Machine-learning estimates (not calculations).

[ML-r²SCAN+SOC] RbLaMgCl₆ (space group P23, no. 195): spin-splitting energy ΔE (VB) = 3.95 meV
[ML-r²SCAN+SOC] KSrCl₃ (space group Cmcm, no. 63): spin-splitting energy ΔE (VB) = 0.00 meV